# Properties predicted by machine learning for known or invented materials (not simulated directly)

ML-r²SCAN run on Zn2WRh3 (P4/mmm) finished: predicted bandgap = 0.0 eV
ML-r²SCAN run on AgCo2InS4 (silver cobalt indium sulfide) (R3) finished: predicted bandgap = 0.7 eV